ML estimates for materials that may not exist (not first-principles results)

compound	functional	shortest distance across [Å]
Pnma Sr2Sn(100) on R-3m Ca2PCl(10-14)	ML-r2SCAN+rVV10	2.89
P21/c La2SiO5(010) on P4/mmm NbRu(101)	ML-r2SCAN+rVV10	2.04
Fm-3m NbC(100) on Pm-3m SrAlO3(110)	ML-r2SCAN+rVV10	1.92
B1 NaI(100) deposited on tetragonal Sr<sub>4</sub>P<sub>2</sub>O(001)	ML-r2SCAN+rVV10	2.93
cubic PtAl(100) deposited on body-centered cubic Mo(110)	ML-r2SCAN+rVV10	2.54
cubic BaF<sub>2</sub>(111) deposited on rhombohedral InSe(0001)	ML-r2SCAN+rVV10	3.19
orthorhombic PdSi(101) deposited on monoclinic Lu<sub>2</sub>WO<sub>6</sub>(001)	ML-r2SCAN+rVV10	1.63
bct In(101) deposited on rhombohedral KYS<sub>2</sub>(0001)	ML-r2SCAN+rVV10	3.50
trigonal AgScSe<sub>2</sub>(10-10) deposited on cubic AgSbF<sub>6</sub>(100)	ML-r2SCAN+rVV10	2.13
hexagonal NbN(10-10) deposited on antiperovskite Ti<sub>3</sub>AlC(100)	ML-r2SCAN+rVV10	1.90
TaN(10-10) [P-6m2] deposited on SiO<sub>2</sub>(100) [I-42d]	ML-r2SCAN+rVV10	1.75
B1 MgO(100) deposited on cubic VFeSb(100)	ML-r2SCAN+rVV10	1.96
matlockite-type NdOCl(001) deposited on cubic ZnSe(100), coincidence cell 2	ML-r2SCAN+rVV10	2.68
cubic KBr(100) deposited on orthorhombic BaI<sub>2</sub>(001)	ML-r2SCAN+rVV10	3.30
F-43m TiCoSb(100) on P31c Si3N4(10-10)	ML-r2SCAN+rVV10	1.87
P4/nmm TaMoN(001) on I4/mmm Ba4As2O(001)	ML-r2SCAN+rVV10	2.78
monoclinic NbSb<sub>2</sub>(20-1) deposited on β-Li<sub>3</sub>Sb(110), coincidence cell 3	ML-r2SCAN+rVV10	2.77
R-3m GaGeTe(0001) on P63/mmc BN(0001)	ML-r2SCAN+rVV10	3.63
P-4m2 Ga2AsP(100) [zincblende (110)] on Ia-3d Y3In5O12(110)	ML-r2SCAN+rVV10	1.83
tetragonal MoO<sub>2</sub>(001) deposited on tetragonal Sr<sub>2</sub>TiO<sub>4</sub>(001)	ML-r2SCAN+rVV10	1.96
Cmcm TiSi2(010) on P-4m2 Ga2AsP(100) [zincblende (110)]	ML-r2SCAN+rVV10	2.42
cubic SrS(100) deposited on monoclinic TaON(11-1)	ML-r2SCAN+rVV10	2.48
orthorhombic GeSe(001) deposited on monoclinic SrBiO<sub>3</sub>(011)	ML-r2SCAN+rVV10	1.75
zircon-type ZrSiO<sub>4</sub>(110) deposited on cubic InP(100)	ML-r2SCAN+rVV10	2.26
cubic Fe(100) deposited on trigonal Se(10-10)	ML-r2SCAN+rVV10	2.32
cubic BeS(110) deposited on tetragonal TaO<sub>2</sub>(101), coincidence cell 3	ML-r2SCAN+rVV10	1.54
hexagonal AlN(11-20) deposited on rhombohedral InGaZnO<sub>4</sub>(11-20)	ML-r2SCAN+rVV10	1.77
cubic LaSe(100) deposited on cubic YPo(100)	ML-r2SCAN+rVV10	3.00
P-3m1 Ge2Sb2Te5(0001) on Pm-3m RhGa3(111)	ML-r2SCAN+rVV10	2.71
face-centered cubic Au(100) deposited on monoclinic YNbO<sub>4</sub>(010)	ML-r2SCAN+rVV10	2.47
A15 W(100) deposited on α-W(111), coincidence cell 4	ML-r2SCAN+rVV10	2.55
trigonal Te(10-10) deposited on Sr<sub>3</sub>MoO<sub>6</sub>(10-1) [P2<sub>1</sub>/c]	ML-r2SCAN+rVV10	2.10